formula  symmetry  case  method  remark  result
Ca<sub>4</sub>NpNi<sub>7</sub>C<sub>7</sub>N<sub>19</sub>  P-1  neutral Ni vacancy (V<sub>Ni</sub>), Ni-rich  ML-r2SCAN  -  energy of formation 1.1 eV
Ag2VCr  Fm-3m  -  ML-PBEsol  -  room-temperature resistivity 36 uOhm cm
(001) barium metagermanate surface  Pnma  -  ML-r2SCAN  -  E<sub>surf</sub> 0.5 J m⁻²
(010) MgIn<sub>2</sub>Te<sub>2</sub>Se<sub>2</sub> surface  C2  -  ML-r²SCAN+rVV10  -  E<sub>surf</sub> 0.5 J m⁻²
Ba<sub>2</sub>Co<sub>6</sub>O<sub>11</sub>  C2  -  ML-HSE06  -  estimated electronic band gap 2.5 eV
Ca<sub>2</sub>ZnMnO<sub>5</sub>  Ima2  at 300 K  ML-r2SCAN  -  κ<sub>L</sub> (isotopically pure) 4 W m-1 K-1
P63/mmc Sr(0001) on Pa-3 MgTe2(100)  -  -  ML-r²SCAN+rVV10 with HSE06 band edges  this method failed a lab check  Schottky barrier height for electrons 0.5 eV
double-layer YPSe<sub>4</sub>  -  -  ML-r²SCAN+rVV10  this method failed a lab check  work of adhesion (W<sub>ad</sub>) 0.24 J m⁻²
(10-2) LaZrTaO<sub>6</sub> surface  P1  from the bulk band edges  ML-HSE06  -  VBM depth below vacuum 7.5 eV
CsMnN<sub>2</sub>  Cmce  -  ML-r2SCAN  -  estimated electronic band gap 0.0 eV
Cs<sub>2</sub>Rb<sub>2</sub>V<sub>2</sub>O<sub>7</sub>  C2/m  -  ML-r2SCAN  -  total (electronic + ionic) dielectric constant 8
N in an hcp Co matrix (T = 650 K)  -  -  ML-r2SCAN  -  segregation free energy at grain boundaries (ΔF<sub>seg</sub>) -0.5 eV
Tl<sub>3</sub>SbS<sub>3</sub>  R3m  -  ML-r²SCAN and r²SCAN+rVV10  -  total (electronic + ionic) dielectric constant 23
Ra<sub>2</sub>MgWO<sub>6</sub>  Fm-3m  Ra and Mg on each other's sites, charge: 0  ML-r2SCAN  -  total energy change on exchanging the positions of two nearby atoms 5.6 eV
monocalcium silicate  R-3  Ir at the Si position (Ir<sub>Si</sub>), in the growth that favours it most  ML-r²SCAN with HSE06 band edges  further charges may be stable  energy of defect formation with the Fermi level at the gap centre 1.1 eV
SrPt2RhBi  P21/m  (10-2) surface  ML-r²SCAN+rVV10  -  E<sub>surf</sub> 1.1 J m⁻²
cubic RbBr(100)/monoclinic BaO<sub>2</sub>H<sub>2</sub>(10-1) junction  -  -  ML-r²SCAN+rVV10  this method failed a lab check  ideal work of separation (W<sub>sep</sub>) 0.4 J m⁻²
scheelite-type PbWO<sub>4</sub>(001) with an Al<sub>3</sub>Sc(111) overlayer  -  -  ML-r²SCAN+rVV10 with HSE06 band edges  -  Schottky barrier height for electrons 1.0 eV
amorphous Sb<sub>19</sub>Si<sub>9</sub>Te<sub>72</sub>  -  -  ML-r²SCAN+D3  a learned potential made the glass  energy of formation (E<sub>form</sub>) 0.0 eV per atom
ScYO<sub>4</sub>  P2/c  Sc<sub>i</sub> migration, ion charge: 2, path: the easiest  ML-HSE06 on a learned potential's paths  -  migration barrier E<sub>m</sub> 1.3 eV
K0.5Na0.5TaO3/YInO3 on KTaO3(001)  -  -  an ML model of a dielectric-dependent hybrid + SOC  this method failed a lab check  valence band discontinuity ΔE<sub>v</sub> (positive if higher in K<sub>0.5</sub>Na<sub>0.5</sub>TaO<sub>3</sub>) -0.2 eV
MgTiO3  R-3  -  ML-r2SCAN  -  modulus of rigidity 94 GPa
Lu<sub>2</sub>O<sub>2</sub>(O<sub>2</sub>)  C2/m  Cl at the O position (Cl<sub>O</sub>)  ML-r²SCAN with HSE06 band edges  further charges may be stable  E(+/0) - E<sub>VBM</sub> 2.3 eV
BaTiO3/BaGeO3 on BaSnO3(001)  -  -  an ML model of a dielectric-dependent hybrid + SOC  this method failed a lab check  conduction band discontinuity ΔE<sub>c</sub> (positive if higher in BaGeO<sub>3</sub>) -1.5 eV
amorphous SiO<sub>2</sub>/HfO<sub>2</sub> with a mixed-oxide dipole layer (75% Pm, 25% Gd)  -  -  ML-r2SCAN  a learned potential made the glass; this method failed a lab check; the HfO2 is largely crystalline  threshold-voltage change (ΔV<sub>TH</sub>) -0.53 V
amorphous La<sub>0.87</sub>In<sub>0.13</sub>O<sub>1.5</sub>  -  -  ML-r²SCAN+rVV10  a learned potential made the glass  elastic modulus 78 GPa
Zr5Zn4  P63/mcm  Zn and Zr on each other's sites, charge: 0  ML-r2SCAN  -  total energy change on exchanging the positions of two nearby atoms 1.2 eV
Rb<sub>3</sub>AuIn<sub>3</sub>O<sub>8</sub>  P-1  -  ML-r2SCAN  -  m<sub>h</sub>* 6 m_e
amorphous Si<sub>0.54</sub>La<sub>0.46</sub>O<sub>1.77</sub>  -  -  ML-r²SCAN with HSE06's shift  a learned potential made the glass; this method failed a lab check  estimated Tauc optical gap 6.3 eV
Na3Li2Cu3Hf4O12  Cmme  -  ML-r²SCAN+U  -  high-frequency dielectric constant 4.1
KNaSr<sub>3</sub>Sb<sub>2</sub>P<sub>2</sub>  P2<sub>1</sub>/c  -  ML-HSE06  -  estimated electronic band gap 1.3 eV
interface of Si<sub>0.09375</sub>Ge<sub>0.90625</sub> with GaP (substrate: Zn<sub>0.625</sub>Cd<sub>0.375</sub>Se(001))  -  -  ML-HSE06 + SOC  this method failed a lab check  valence band discontinuity ΔE<sub>v</sub> (positive if higher in Si<sub>0.09375</sub>Ge<sub>0.90625</sub>) 0.7 eV